Estimated by a model fitted to DFT

formula & theory & remark & work of separation W_sep [J/m2] \\
\hline
MgH2(110) [P42/mnm] grown on RbLaS2(0001) [R-3m] & ML-r2SCAN+rVV10 & - & 0.22 \\
Ni(111) on a C54-type TiSi2(111) substrate & ML-r2SCAN+rVV10 & this method has passed no lab check, and failed one on pairs that react & 3.89 \\
Y2C(0001) [R-3m] grown on Li3N(10-10) [P6/mmm] & ML-r2SCAN+rVV10 & this method failed a lab check: work of separation & 0.99 \\
Ni(110) [Fm-3m] grown on NbGa3(101) [I4/mmm] & ML-r2SCAN+rVV10 & - & 4.3 \\
CuSe2(101) [Pnnm] grown on NbRuSb(110) [F-43m] & ML-r2SCAN+rVV10 & this method failed a lab check: work of separation & 2.09 \\
TiSi(110) [Pnma] grown on AgGaTe2(110) [I-42d] & ML-r2SCAN+rVV10 & this method failed a lab check: work of separation & 1.1 \\
PtGeSe(010) [Pca21] grown on Mg3P2(100) [Ia-3] & ML-r2SCAN+rVV10 & - & 0.9 \\
HfO2(100) [P42/nmc] grown on BaSnO3(100) [Pm-3m] & ML-r2SCAN+rVV10 & - & 1.87 \\
RuP2(101) [Pnnm] grown on CaSe(100) [Fm-3m] & ML-r2SCAN+rVV10 & - & 0.89 \\
Mg2SiO4(100) [Pnma] grown on Li3N(11-20) [P6/mmm] & ML-r2SCAN+rVV10 & - & 1.44 \\
Hf2Ge(112) [I4/mcm] grown on TmTl(111) [Pm-3m] & ML-r2SCAN+rVV10 & - & 2.95 \\
Pnma Nb2C(100) on P-3m1 SnS2(0001) & ML-r2SCAN+rVV10 & this method failed a lab check: work of separation & 2.93 \\
Pnma Cs2S(101) on P-3m1 Nd2O2Se(0001) & ML-r2SCAN+rVV10 & - & 0.36 \\
NiSi(011) [Pnma] grown on HgCdO2(11-1) [C2/m] & ML-r2SCAN+rVV10 & this method failed a lab check: work of separation & 2.39 \\
P63/mmc Hf2S(0001) on Im-3m Li(100) & ML-r2SCAN+rVV10 & - & 2.3 \\
Ru5Si3(010) [Pbam] grown on SrMg(100) [Pm-3m] & ML-r2SCAN+rVV10 & - & 3.04 \\